Crystal & Method & Remark & Result \\
\hline
interface of GaSb₀.₄₃₇₅As₀.₅₆₂₅ with Cd₀.₃₇₅Mg₀.₆₂₅S₀.₁₂₅Se₀.₆₈₇₅Te₀.₁₈₇₅, coherently strained to (001)-oriented InP & ML-HSE06 + spin-orbit coupling & this method failed a lab check & valence band offset Ev(GaAs₀.₅₆₂₅Sb₀.₄₃₇₅) − Ev(Cd₀.₃₇₅Mg₀.₆₂₅S₀.₁₂₅Se₀.₆₈₇₅Te₀.₁₈₇₅) 1.35 eV \\
interface of InP₀.₈₇₅As₀.₁₂₅ with Al₀.₅In₀.₅As, coherently strained to (001)-oriented Al₀.₂₅Ga₀.₇₅As & ML-HSE06 + spin-orbit coupling & this method failed a lab check & valence band offset Ev(InAs₀.₁₂₅P₀.₈₇₅) − Ev(In₀.₅Al₀.₅As) -0.09 eV \\